Values estimated by a neural network for real and hypothetical materials:

We ran ML-r2SCAN+rVV10 on amorphous In44Si32W24 oxide (remark: a learned potential made the glass) and found that its Young's modulus is 68 GPa.

When amorphous Hf52Al42Zr6 oxynitride with 50% N is calculated with ML-r2SCAN+rVV10 (remark: a learned potential made the glass), the Young's modulus is 168 GPa.

We ran ML-r2SCAN+rVV10 on glassy TiAlSiOx (Ti:Al:Si = 46:28:26) (remark: a learned potential made the glass) and found that its Young's modulus is 103 GPa.

We ran ML-r2SCAN meta-GGA on amorphous Fe54P41W5 (remark: a learned potential made the glass; the modulus is about 15% above a fully relaxed glass's) and found that its Young's modulus is 156 GPa.

When amorphous Al35Zn27In25Zr13 oxide is calculated with ML-r2SCAN+rVV10 (remark: a learned potential made the glass), the Young's modulus is 116 GPa.

When glassy AlKInOx (Al:K:In = 40:34:26) is calculated with ML-r2SCAN+rVV10 (remark: a learned potential made the glass), the Young's modulus is 63 GPa.

When glassy Ge–As–Te (15 at.% Ge, 32 at.% As and 53 at.% Te) is calculated with ML-r2SCAN+rVV10 (remark: a learned potential made the glass), the Young's modulus is 20.7 GPa.

We ran ML-r2SCAN meta-GGA on amorphous Co89Fe7B4 (remark: a learned potential made the glass; the modulus is about 15% above a fully relaxed glass's) and found that its Young's modulus is 156 GPa.

When glassy ScAlSiOx (Sc:Al:Si = 44:39:17) is calculated with ML-r2SCAN+rVV10 (remark: a learned potential made the glass), the Young's modulus is 123 GPa.

When melt-quenched amorphous Pb–Mo–B (61 at.% Pb, 15 at.% Mo and 24 at.% B) is calculated with ML-r2SCAN meta-GGA (remark: a learned potential made the glass; the modulus is about 15% above a fully relaxed glass's), the Young's modulus is 38.3 GPa.

We ran ML-r2SCAN+rVV10 on glassy Ag–Te–Se (17 at.% Ag, 71 at.% Te and 12 at.% Se) (remark: a learned potential made the glass) and found that its Young's modulus is 26.6 GPa.

When amorphous Si52Hf48 oxynitride with 50% N is calculated with ML-r2SCAN+rVV10 (remark: a learned potential made the glass), the Young's modulus is 152 GPa.

We ran ML-r2SCAN+rVV10 on glassy AlSiKMgOx (Al:Si:K:Mg = 52:18:16:14) (remark: a learned potential made the glass) and found that its Young's modulus is 83 GPa.

When glassy Zr-Hf-La-O-N (cation ratio Zr:Hf:La = 65:23:12, N/(N+O) = 0.52) is calculated with ML-r2SCAN+rVV10 (remark: a learned potential made the glass), the Young's modulus is 138 GPa.

When amorphous Nb70Mg22W8 is calculated with ML-r2SCAN meta-GGA (remark: a learned potential made the glass; the modulus is about 15% above a fully relaxed glass's), the Young's modulus is 96 GPa.

We ran ML-r2SCAN meta-GGA on amorphous Co69B24Ta7 (remark: a learned potential made the glass; the modulus is about 15% above a fully relaxed glass's) and found that its Young's modulus is 197 GPa.

We ran ML-r2SCAN+rVV10 on glassy Al-La-O-N (cation ratio Al:La = 77:23, N/(N+O) = 0.5) (remark: a learned potential made the glass) and found that its Young's modulus is 142 GPa.

We ran ML-r2SCAN+rVV10 on amorphous Sn76Si14Ga10 oxide (remark: a learned potential made the glass) and found that its Young's modulus is 115 GPa.

We ran ML-r2SCAN+rVV10 on amorphous Si63La17Ti16Zr4 oxide (remark: a learned potential made the glass) and found that its Young's modulus is 72 GPa.

We ran ML-r2SCAN+rVV10 on glassy aluminum hafnium titanium oxide (Hf/(Al+Hf+Ti) = 0.12, Ti/(Al+Hf+Ti) = 0.03) (remark: a learned potential made the glass) and found that its Young's modulus is 161 GPa.

We ran ML-r2SCAN+rVV10 on glassy Sc-B-O-N (cation ratio Sc:B = 92:8, N/(N+O) = 0.55) (remark: a learned potential made the glass) and found that its Young's modulus is 145 GPa.

We ran ML-r2SCAN+rVV10 on glassy magnesium lanthanum oxide (La/(Mg+La) = 0.15) (remark: a learned potential made the glass) and found that its Young's modulus is 111 GPa.

We ran ML-r2SCAN+rVV10 on glassy BaHfOx (Ba:Hf = 63:37) (remark: a learned potential made the glass) and found that its Young's modulus is 55 GPa.

We ran ML-r2SCAN+rVV10 on amorphous Si62Ge20Te18 oxide (remark: a learned potential made the glass) and found that its Young's modulus is 56 GPa.